Learned estimates of DFT results for known or invented materials (not simulated directly):

When a-Ta2O5–BaO (51.5 mol% Ta2O5, 48.5 mol% BaO) is calculated with ML-r²SCAN (remark: a learned potential made the glass), the ε(0) is 15.